formula  symmetry  functional  resistivity × MFP, worst axis [×10⁻¹⁶ Ω m²]
La$_{2}$IrB$_{10}$  #55  ML-r²SCAN  35.3
Ca2NiPtGe4  Amm2  ML-r²SCAN  19.8
InSc$_{2}$Ir$_{9}$  #166  ML-r²SCAN  14.8
ScAgAl  Pnma  ML-r²SCAN  23.3
Sc$_{4}$AuB$_{2}$P  #6  ML-r²SCAN  79
Ba$_{2}$Ag$_{3}$In$_{6}$  #189  ML-r²SCAN  38.5
Y5PtAg4  P4/mmm  ML-r²SCAN  17.2
Ca$_{2}$Pt$_{6}$GaGe  #12  ML-r²SCAN  31.7
Cr3Si2Fe  P4/mmm  ML-r²SCAN  36.7
MgIn2SnBi2  Pmc21  ML-r2SCAN+rVV10  38.9
YCaMnSi  #160  ML-r2SCAN+rVV10  94
Zr$_{9}$MnFe$_{2}$Si$_{4}$Ir$_{2}$  #115  ML-r²SCAN  49.3
OIn$_{6}$P$_{2}$  #123  ML-r2SCAN+rVV10  21.5
Ga$_{5}$O$_{8}$  #186  ML-r²SCAN  122
Sr$_{2}$TiRh$_{3}$As$_{4}$  #115  ML-r²SCAN  73
Tm$_{6}$Fe$_{6}$Ni$_{16}$Ag$_{3}$  #51  ML-r²SCAN  38.3
MgPdAu  #8  ML-r²SCAN  16.5
La$_{8}$Ge$_{3}$Te$_{4}$S  #166  ML-r2SCAN+rVV10  37.7
Ba$_{2}$AuGe  #63  ML-r²SCAN  123
NaTi$_{3}$Co$_{4}$As  #189  ML-r²SCAN  87
CoLa3Pt  R3m  ML-r²SCAN  25.6
ZrFe3Si2  P-3m1  ML-r²SCAN  37.5
Ba$_{2}$Y$_{2}$GaNi$_{3}$P$_{5}$  #187  ML-r²SCAN  110
Fe5Co2Pt  I4/mmm  ML-r²SCAN  11.7
Sc$_{2}$Cu$_{2}$Zn  #71  ML-r²SCAN  17.2
La3Ga4C4  C2/m  ML-r²SCAN  50.2
Y$_{6}$SrSe$_{4}$  #63  ML-r²SCAN  48.4
Ta$_{2}$In$_{5}$GaP$_{4}$Au  #139  ML-r²SCAN  57
LaZn$_{2}$Pt  #63  ML-r2SCAN+rVV10  27.4
Y$_{3}$Sc$_{3}$Sn$_{2}$  #63  ML-r²SCAN  61
Ca2Y3Pt2  C2/m  ML-r²SCAN  40.3
Zn$_{5}$Ga$_{7}$Ag$_{28}$Pt$_{15}$  #34  ML-r²SCAN  29.6